{"compound": "a-Nb2O5/MoSe2 monolayer", "method": "ML-r2SCAN with hybrid band edges", "remark": "a learned potential made the glass; this method failed a lab check", "conduction-band offset ΔE_c (Nb2O5 minus MoSe2) [eV]": -0.14}
{"compound": "La2O5Pd2", "space_group": "P42/m", "system": "carbon substitutional on oxygen (C_O)", "method": "ML-HSE06", "remark": "further charges may be stable", "transition level ε(+/0) measured from the VBM [eV]": 1.26}
{"compound": "CuO5SbZr", "space_group": "P21/c", "system": "(100) facet", "method": "ML-r2SCAN+rVV10", "IP [eV]": 5.16}
{"compound": "amorphous Zn55Sc33Ga12 oxide", "method": "ML-r2SCAN+rVV10", "remark": "a learned potential made the glass", "Young's modulus E [GPa]": 106}
{"compound": "amorphous silver-antimony-tellurium (10 at.% Ag, 32 at.% Sb and 58 at.% Te)", "method": "ML-r2SCAN+rVV10", "remark": "a learned potential made the glass", "volumetric mass density [g/cc]": 6.15}
{"compound": "IMnO6Os", "space_group": "P2", "method": "ML-r²SCAN", "B_0 [GPa]": 81}
{"compound": "Ca3La2Sc4", "space_group": "P21/c", "system": "(010) facet", "method": "ML-r²SCAN", "E_vac − E_F [eV]": 2.90}
{"compound": "PbTe(110) deposited on hexagonal CdS(11-20)", "method": "ML-r2SCAN+rVV10 with HSE06 band edges", "VBO (PbTe relative to CdS) [eV]": 1.39}
{"compound": "Ti2GaC(0001)/HoMg(100), lattice match 2", "method": "ML-r2SCAN+rVV10", "remark": "this method failed a lab check", "work of separation [J m-2]": 2.82}
{"compound": "BeGaSiP3", "space_group": "P31", "system": "Si vacancy", "method": "ML-r2SCAN with HSE06 band edges", "remark": "further charges may be stable", "transition level ε(0/-) measured from the VBM [eV]": 1.32}
{"compound": "Au5Sn/GaN(10-10) metal-semiconductor junction", "method": "ML-r²SCAN", "interface energy E_int [J m-2]": 0.92}
{"compound": "Li4P2Sr", "space_group": "R-3m", "system": "cobalt substitutional on lithium (Co_Li)", "method": "ML-HSE06", "remark": "further charges may be stable", "transition level ε(0/-) measured from the VBM [eV]": 1.56}